Estimates, from a fitted model

# ML-estimated stiffness coefficient C11 [GPa]; ML-estimated thermal conductivity k [W/(cm K)]; ML-estimated Hill shear modulus [GPa]
K2Bi2AgCl9 30.3 0.0038 8.0
Er0.25Y0.75 76 0.11 25.4
Sr2TeO 76 0.029 22.8
CaMg(MnO3)2 313 0.030 103
Zr0.3W0.7C0.82 537 0.19 160
Ca3CoAs2O9 141 0.023 38.6
Mg2Zn (Fd-3m) 82 0.62 25.5
Ge4Ir3Zr 287 0.054 71
Ge5AlB2 150 0.23 52
Fe0.99Zn0.01SiO3 175 0.034 53
Fe0.12Ag0.88 122 0.55 30.4
Ta0.2Ti0.8C0.98 541 0.38 207
Na0.9Li0.1Cl 47.7 0.032 14.5
CCo12Ge4Nb6 301 0.064 83
Cu0.95Sn0.05Cl 48.4 0.0062 10.3
Zr3BaBrF13 82 0.012 18.0